ML-r2SCAN predicts that Ru3Y4 (space group P-6m2) has a fraction of daylight transmitted by a 10-nm-thick film of 26.0 %.
ML-r2SCAN predicts that Mg2Zn4Pd7Au (space group R-3m) has a λ × ρ_0 of 13.2 ×10⁻¹⁶ Ω m².
ML-r2SCAN+U predicts that BaCaVO9As2 (space group Cm) has a Curie–Weiss θ of 0 K.
ML-r2SCAN predicts that Sn3Zn4Sr8Sb9 (space group Fmmm) has a fraction of daylight transmitted by a 10-nm-thick film of 29.3 %.
ML-r2SCAN gives Zr5Si3C (space group P6_3/mcm) an unscreened Drude plasma energy of 2.99 eV.
ML-r2SCAN gives NiTi9Ge5 (space group P-3) (remark: probably metallic, and in good metals electrons carry most of the heat) an amorphous limit of the lattice thermal conductivity of 1.23 W m⁻¹ K⁻¹.
ML-r2SCAN predicts that Fe2In4Sr2O11 (space group P-1) has a shear-wave speed c_s of 2.83 km s⁻¹.
ML-r2SCAN predicts that RuSiAs3O11 (space group R-3c) has a specific isochoric heat capacity c_v at T = 298 K of 0.516 kJ/(kg K).
ML-r2SCAN+rVV10 predicts that Pnma LaLuO3(001) on P63/mmc BN(0001) has a shortest film–substrate distance of 2.22 Å.
ML-HSE06 gives C10H7BrN2O2 (space group P-1) a refractive index (RI) of 1.76.
ML-r2SCAN+rVV10 shifted to the HSE06 gap gives ZrHfSe4Br4 (space group R3) a lowest photon energy with direct absorption coefficient α_dir ≥ 1 μm⁻¹ of 2.34 eV.
ML-r2SCAN predicts that Sn6MgZr3 (space group P21/m) has a density of electronic states at ε_F of 0.321 per eV per atom.
ML-r2SCAN+U and HSE06 gives WYBa2O6 (space group C2/m) an integrated IR intensity (strongest peak) of 1953 km/mol.
ML-r2SCAN+U+rVV10 shifted to the HSE06 gap gives VRb2Cl5 (space group I4mm) a refractive index at 589 nm (E ⊥ c) of 1.72.
ML-r2SCAN shifted to the HSE06 gap predicts that CaKCs2F5 (space group P4/mmm) has an α_dir(589 nm) of 0.0 per μm.
ML-r2SCAN gives AgTi12MgCa2N16 (space group R3m) an ε_2 at 1.25 eV excluding the intraband (Drude) term of 7.3.